Estimates, from a fitted model

Columns: ML-estimated band gap [eV]; ML-estimated Debye characteristic temperature [K]
CuScLaTe4 is 0.35 200
AgGaCaS₃ is 2.77 270
Hg₂Cs₄TeBr₁₂ is 2.37 120
Se₀.₀₅S₀.₉₅Pt is 1.04 240
AgGaCd₂Te₄ is 1.17 170
NbS₀.₈NO₀.₂ is 1.40 440
Sc₃GeHO₇ is 5.52 570
Yb0.882Lu0.098NiO3 is 0.67 460